Approximate values: calculated results with some random noise added.

Q: What is the approximate HSE E_CBM - E(1+/0) for a pair made of an Al atom occupying a Hf lattice site and a Ta atom occupying a Hf lattice site (Al_Hf–Ta_Hf) in ferroelectric orthorhombic HfO2? A: about 5.0 eV.
For a pair made of a Ca atom occupying a Hf lattice site and a Zr atom occupying a Hf lattice site (Ca_Hf–Zr_Hf) in monoclinic HfO2 (P21/c) (remark: the host may rearrange around Ca_Hf–Zr_Hf(0)), the E_CBM - E(0/2-) at the approximate HSE level of theory is 4.5 eV.
As for N on O's site next to Sr on Hf's site in HfZrO4 (Pc, an ordered alloy), the E_CBM - E(0/1-) with approximate HSE comes out at about 3.3 eV.
Turning to a Si atom occupying an Al lattice site (Si_Al) in α-Al2O3 (remark: some electrons of Si_Al(-2) may be the host's own; some electrons of Si_Al(-3) may be the host's own), the approximate HSE E_CBM - E(2-/3-) amounts to about 0.32 eV.
Property: E_CBM - E(1+/0); system: a vacancy of In next to a vacancy of P in zinc-blende InP (F-43m); approximate HSE value: 1.2 eV.
Approximate HSE E_CBM - E(2+/0) for Zn on Ga's site next to interstitial Ga in wurtzite GaN (P63mc) (remark: Zn_Ga–Ga_i(+2) has rearranged away from the named sites; Zn_Ga–Ga_i(0) has rearranged away from the named sites): about 0.0 eV.
